Predictions of a model fitted to DFT for real and hypothetical materials (not calculations):

1L MoSe$_2$ on a Cd(0001) electrode by ML-r2SCAN+rVV10 with HSE06 band edges (remark: this method failed a lab check) -> Schottky barrier Φ$_n$ 0.4 eV
a-(SiO$_2$)$_{0.578}$(B$_2$O$_3$)$_{0.156}$(TiO$_2$)$_{0.266}$ by ML-r2SCAN+rVV10 (remark: a learned potential made the glass) -> Young's modulus (Y) 52 GPa